Surrogate-model predictions

Crystal	Symmetry	Case	Functional	Remark	Result
monoclinic ZrO2	-	W on Zr's site next to interstitial Be	ML-predicted HSE06	shallow levels aren't counted	transition level for +4/+3 relative to the VBM 2.63 eV
bixbyite In2O3	-	Nb on In's site next to Ni on In's site	ML-estimated HSE06	shallow levels aren't counted	(+2/+1) level measured from the valence band maximum 0.53 eV
monoclinic HfO2	P21/c	first-neighbour pair formed by a single Cd atom replacing Hf and C substituting for O	surrogate HSE06	shallow levels aren't counted	thermodynamic charge transition level (+1/0) from the valence band 3.46 eV
monoclinic Ga2O3	-	vacancy left by a missing Ga atom in the first coordination shell of substitutional Li on the Ga site	ML-predicted HSE06	shallow levels aren't counted	thermodynamic -4/-5 level above the valence band 3.01 eV
2H-WS2	P63/mmc	F on the S site paired with an I_S substitution	estimated HSE06	shallow levels aren't counted	location of ε(+1/0) above the valence band edge 0.72 eV
SiGe, ordered as zinc blende (the real alloy is random)	-	Sc on Si's site next to Sr on Ge's site	surrogate HSE06	shallow levels aren't counted	-1/-2 thermodynamic level (from VBM) 1.04 eV
HfZrO4	Pc	W_Hf substitution beside beryllium in place of one hafnium atom, an ordered alloy	ML-HSE06	shallow levels aren't counted	energy of the +2/+1 transition above the valence band top 0.94 eV
cubic BAs	-	Be on the B sublattice next to La substituting for B	surrogate HSE06	shallow levels aren't counted	0/-1 level relative to the VBM 0.31 eV
wurtzite GaN	-	Cd at a site normally held by Ga immediately neighbouring the Y_Ga substitutional defect	ML-predicted HSE06	shallow levels aren't counted	ε(+1/0) above the valence band maximum 0.01 eV
diamond cubic Si	Fd-3m	extra F atom between lattice sites immediately neighbouring one Na atom in an interstitial position	ML-estimated HSE06	shallow levels aren't counted	thermodynamic charge transition level (+2/0) from the valence band 0.32 eV
wurtzite BeO	-	Sr-on-Be substitution and the La-on-Be substitution side by side	ML-predicted HSE06	shallow levels aren't counted	transition level above valence band (+2/+1) 0.63 eV
3C-SiC	F-43m	single Ge atom replacing C paired with Ni at a site normally held by C at nearest-neighbour distance	ML-estimated HSE06	shallow levels aren't counted	+2/+1 thermodynamic level (from VBM) 0.66 eV
HfSiO4	I41/amd	complex of interstitial chlorine and a silicon atom at an interstitial site	estimated HSE06	shallow levels aren't counted	energy of the +1/-1 transition above the valence band top 5.3 eV
α-Al2O3	R-3c	complex of one Al atom in an interstitial position and the K_i defect at nearest-neighbour separation	ML-predicted HSE06	shallow levels aren't counted	(0/-2) level measured from the valence band maximum 8 eV
rutile TiO2	-	Sn-on-Ti substitution with P at a site normally held by O as its nearest neighbour	ML-predicted HSE06	shallow levels aren't counted	transition level above valence band (+5/-1) 2.08 eV
α-quartz SiO2	P3221	C-on-O substitution and the Li_Si substitutional defect on neighbouring sites	ML-HSE06	shallow levels aren't counted	location of ε(+1/-1) above the valence band edge 3.87 eV
w-AlN	-	Ni on the Al site beside Ga at an Al site	ML-HSE06	shallow levels aren't counted	ε(+1/0) referenced to the valence band edge 0.37 eV
rhombohedral LaAlO3	-	complex of copper at an aluminum site and a silicon atom occupying an aluminum site	ML-estimated HSE06	shallow levels aren't counted	position of the +2/+1 level above the VBM 0.25 eV
bixbyite Sc2O3	-	V_O-Cu_i pair	estimated HSE06	shallow levels aren't counted	thermodynamic charge transition level (+1/0) from the valence band 5.03 eV
β-Si3N4	-	C substituting for Si with substitutional Ca on the Si site as its nearest neighbour	estimated HSE06	shallow levels aren't counted	+1/0 ionization level above the VBM 0.64 eV
crystalline InGaZnO4, with Ga and Zn ordered in rows	-	nearest-neighbor pair of interstitial Fe and a La atom occupying a Ga site	estimated HSE06	shallow levels aren't counted	+3/+2 ionization level above the VBM 0.78 eV
diamond	-	Cl_C-Cu_i complex	ML-estimated HSE06	shallow levels aren't counted	energy of the +1/0 transition above the valence band top 3.06 eV
germanium	-	1NN complex of one Cu atom in an interstitial position with Cu on the Ge sublattice	ML-estimated HSE06	shallow levels aren't counted	position of the 0/-2 level above the VBM 0.38 eV
cubic BN	-	nearest-neighbour pair of Li at a site normally held by B and one Si atom in place of a host N atom	estimated HSE06	shallow levels aren't counted	ε(0/-1) − E_V 2.58 eV
zircon, ZrSiO4	-	Mg on Si's site next to Re on Si's site	ML-estimated HSE06	shallow levels aren't counted	transition level above valence band (+2/+1) 0.62 eV
rutile SnO2	-	first-neighbour pair formed by Mg substituting for Sn and interstitial N	ML-predicted HSE06	shallow levels aren't counted	position of the 0/-1 level above the VBM 2.4 eV
A-type La2O3	-	nearest-neighbor pair of tantalum at a lanthanum site and a germanium atom occupying a lanthanum site	ML-HSE06	shallow levels aren't counted	energy of the -2/-3 transition above the valence band top 4.63 eV